According to ML-r²SCAN+rVV10, monoclinic K₇Rb₇I₆O₄ (C2/m, monoclinic) has a mean electron mass of 0.39 m_e.
According to ML-RPBE, rhombohedral Cu₁₅O₁₆(101̄4) surface (R3̄m, rhombohedral) has an adsorption energy of C by RPBE of 3.05 eV.
According to ML-r²SCAN, ScAl2GaN4 (P-1) (remark: without LO-TO splitting) has a top optical phonon of 750 cm-1.
At the ML-r²SCAN with HSE06's shift level, amorphous Ti53Hf47 oxide (remark: a learned potential made the glass; this method failed a lab check) shows a predicted Tauc gap of 4.16 eV.
According to ML-r²SCAN, monoclinic Gd₃Lu₁₃O₂₄ (C2, monoclinic) has an energy of formation of -3.85 eV/atom.
At the ML-r²SCAN level, TiFe2Ga on GaSb(110) shows an interface energy of 0.96 J/m².
According to ML-r²SCAN, HfPd3 (Pmmn) has a bulk modulus of 193 GPa.
According to ML-HSE06, substitutional C on the O site (C_O) in trigonal BaBiSbO₆ (P3̄1c, trigonal) (remark: further charges may be stable) has a transition level above valence band (0/-1) of 3.04 eV.
At the ML-r²SCAN+rVV10 level, tetragonal K₂Mg₂AsP(001) surface (P4mm, tetragonal) (from the bulk band edges) shows an ionization energy of 2.03 eV.
At the ML-r²SCAN level, Ba2NbAgSe4O5 (P6422) shows a shear modulus of 16.1 GPa.
At the ML-r²SCAN+rVV10 with HSE06 band edges level, P on S's site in Hf3ZrS8 (R-3m) (remark: further charges may be stable) shows a transition level above valence band (+1/0) of 0.46 eV.
At the ML-r²SCAN level, VSi₂ in contact with CdSe (0001) shows an interface energy of 1.48 J/m².